## Cu1 Ni1 Zr1(111) surface in #107
ML-r²SCAN results
E_surf: 2.0 J/m²

## TlInSe2(100) (I4/mcm) on top of Cu2O(110) (Pn-3m)
ML-r2SCAN+rVV10 with HSE06 band edges results
hole barrier from TlInSe2 into Cu2O: -0.4 eV

## Rb4Sr4Si2SnS12 in P-1, at 300 K
ML-r²SCAN results
k_L (no isotope scattering): 0.5 W/m·K

## Rb2MoO4 (rubidium molybdate) in #12, vacancy-mediated molybdenum self-diffusion, ion charge: 2, path: the easiest
ML-HSE06 on a learned potential's paths results
diffusion barrier: 1.3 eV

## Cs2ZrCl6(100) (Fm-3m) with a NbC(100) (Fm-3m) overlayer
ML-r2SCAN+rVV10 results
remark: this method failed a lab check
work of separation: 0.2 J/m²

## InAs1−xPx (x = 0.3125)/In0.625Al0.125Ga0.25As heterojunction, strained to InAs (001)
ML-HSE06 + spin-orbit coupling results
remark: this method failed a lab check
hole barrier from InAs0.6875P0.3125 into In0.625Al0.125Ga0.25As: -0.1 eV

## Ba1 Cu4 S4 in #87
ML-GGA-PBEsol results
electron-phonon resistivity at 300 K: 56 micro-ohm cm

## largely disordered CaPt gate on HfSiO4
ML-r²SCAN results
remark: a learned potential made the glass; this method failed a lab check
effective work function: 3.7 eV

## Ag1 Sn2 Th1(116) surface in #139
ML-r²SCAN results
E_surf: 1.0 J/m²

## Mo1 Ta3 in #129
ML-r²SCAN results
incompressibility: 217 GPa

## Cu3POSe3 in Cm, Mg on Cu's site
ML-DD-RSH-CAM results
remark: further charges may be stable
(+/0) donor level above the valence band: 1.6 eV

## Si26.3B7.5Al5.5O38.3N22.5 glass
ML-r²SCAN results
remark: a learned potential made the glass
static dielectric constant: 5.6